ML-HSE06 + SOC predicts that an In₀.₃₁₂₅Ga₀.₆₈₇₅As₀.₄₃₇₅P₀.₅₆₂₅/sulfur heterostructure (substrate: GaAs(001)) (remark: this method failed a lab check) has a VBO (In₀.₃₁₂₅Ga₀.₆₈₇₅As₀.₄₃₇₅P₀.₅₆₂₅ − S) of 0.64 eV.

ML-HSE06 + SOC predicts that a Zn₀.₆₂₅Mg₀.₃₇₅O/Ga₀.₅Al₀.₅N heterostructure (substrate: ZnO(101̄0)) (remark: this method failed a lab check) has a VBO (Mg₀.₃₇₅Zn₀.₆₂₅O − Al₀.₅Ga₀.₅N) of -0.04 eV.

ML-HSE06 + SOC gives a Ge₀.₅₆₂₅Si₀.₄₃₇₅/phosphorus heterostructure (substrate: GaAs(110)) (remark: this method failed a lab check) a VBO (Si₀.₄₃₇₅Ge₀.₅₆₂₅ − P) of 0.44 eV.

ML-HSE06 + SOC predicts that an In₀.₁₂₅Al₀.₇₅Ga₀.₁₂₅N/Ga₀.₇₅Al₀.₂₅N heterostructure (substrate: Al₀.₀₆₂₅Ga₀.₉₃₇₅N(0001)) (remark: this method failed a lab check) has a VBO (In₀.₁₂₅Al₀.₇₅Ga₀.₁₂₅N − Al₀.₂₅Ga₀.₇₅N) of -0.21 eV.

ML-HSE06 + SOC gives an Al₀.₅Ga₀.₅As₀.₆₂₅Sb₀.₃₇₅/aluminum arsenide heterostructure (substrate: In₀.₄₉Ga₀.₅₁As(001)) (remark: this method failed a lab check) a VBO (Al₀.₅Ga₀.₅As₀.₆₂₅Sb₀.₃₇₅ − AlAs) of 0.57 eV.

ML-HSE06 + SOC predicts that an Al₀.₁₂₅In₀.₈₇₅As/GaSb₀.₄₃₇₅As₀.₅₆₂₅ heterostructure (substrate: In₀.₂₅Al₀.₇₅As(110)) (remark: this method failed a lab check) has a VBO (In₀.₈₇₅Al₀.₁₂₅As − GaAs₀.₅₆₂₅Sb₀.₄₃₇₅) of -0.26 eV.

ML-HSE06 + SOC predicts that a cadmium sulfide/Zn₀.₃₇₅Cd₀.₆₂₅S₀.₃₁₂₅Se₀.₆₈₇₅ heterostructure (substrate: AlP(001)) (remark: this method failed a lab check) has a VBO (CdS − Zn₀.₃₇₅Cd₀.₆₂₅S₀.₃₁₂₅Se₀.₆₈₇₅) of -0.53 eV.

ML-HSE06 + SOC predicts that a Ge₀.₅₉₃₇₅Si₀.₄₀₆₂₅/MgSe₀.₅S₀.₅ heterostructure (substrate: Ge(001)) (remark: this method failed a lab check) has a VBO (Si₀.₄₀₆₂₅Ge₀.₅₉₃₇₅ − MgS₀.₅Se₀.₅) of 2.26 eV.

ML-HSE06 + SOC predicts that an In₀.₅Al₀.₅As₀.₀₆₂₅P₀.₉₃₇₅/aluminum arsenide heterostructure (substrate: GaAs(001)) (remark: this method failed a lab check) has a VBO (In₀.₅Al₀.₅As₀.₀₆₂₅P₀.₉₃₇₅ − AlAs) of -0.17 eV.

ML-HSE06 + SOC gives Cd0.25Mg0.75S/Al0.6875Ga0.3125As0.8125Sb0.1875 on Ge(110) (remark: this method failed a lab check) a VBO (Cd₀.₂₅Mg₀.₇₅S − Al₀.₆₈₇₅Ga₀.₃₁₂₅As₀.₈₁₂₅Sb₀.₁₈₇₅) of -2.34 eV.

ML-HSE06 + SOC gives a Ga₀.₆₂₅In₀.₃₇₅As/In₀.₁₂₅Al₀.₈₇₅As₀.₃₇₅P₀.₆₂₅ heterostructure (substrate: In₀.₂₅Al₀.₇₅As(001)) (remark: this method failed a lab check) a VBO (In₀.₃₇₅Ga₀.₆₂₅As − In₀.₁₂₅Al₀.₈₇₅As₀.₃₇₅P₀.₆₂₅) of 0.63 eV.

ML-HSE06 + SOC predicts that a Ga₀.₂₅In₀.₇₅As/Al₀.₆₂₅Ga₀.₃₇₅As₀.₄₃₇₅Sb₀.₅₆₂₅ heterostructure (substrate: GaAs(001)) (remark: this method failed a lab check) has a VBO (In₀.₇₅Ga₀.₂₅As − Al₀.₆₂₅Ga₀.₃₇₅As₀.₄₃₇₅Sb₀.₅₆₂₅) of -0.20 eV.